Machine-learning estimates for materials that may not exist (not simulated directly):

SrCuYSeS₂ (space group Cmcm)
functional: ML-r2SCAN + SOC
linear-in-k valence-band spin-splitting parameter: 0.0000 eV Å

B₁₂H₃₀Cl₃CoN₆ (space group R-3)
functional: ML-r2SCAN + SOC
linear-in-k valence-band spin-splitting parameter: 0.0000 eV Å

Ti2SnO5 (space group Pbca)
functional: ML-r2SCAN + SOC
linear-in-k valence-band spin-splitting parameter: 0.0000 eV Å

thallium dichromate (space group P-1)
functional: ML-r2SCAN + SOC
linear-in-k valence-band spin-splitting parameter: 0.0000 eV Å

C₂₂H₁₈Cl₄O₄ (space group C2/m)
functional: ML-r2SCAN + SOC
linear-in-k valence-band spin-splitting parameter: 0.0000 eV Å

YOF (space group Fddd)
functional: ML-r2SCAN + SOC
linear-in-k valence-band spin-splitting parameter: 0.0000 eV Å

Ga₁₆H₁₇NO₅S (space group P-1)
functional: ML-r2SCAN + SOC
linear-in-k valence-band spin-splitting parameter: 0.0000 eV Å

Sr₇GeAs₆ (space group Pbcn)
functional: ML-r2SCAN + SOC
linear-in-k valence-band spin-splitting parameter: 0.0000 eV Å

CdGa2H2F6 (space group P-3m1)
functional: ML-r2SCAN + SOC
linear-in-k valence-band spin-splitting parameter: 0.0000 eV Å

Ca₃Se₂S (space group P-3m1)
functional: ML-r2SCAN + SOC
linear-in-k valence-band spin-splitting parameter: 0.0000 eV Å

Li₂Ca₂Ge₅O₁₃ (space group P1)
functional: ML-r2SCAN + SOC
linear-in-k valence-band spin-splitting parameter: 0.0569 eV Å

Sc₂O₂(Se₄O₄) (space group C2/m)
functional: ML-r2SCAN + SOC
linear-in-k valence-band spin-splitting parameter: 0.0000 eV Å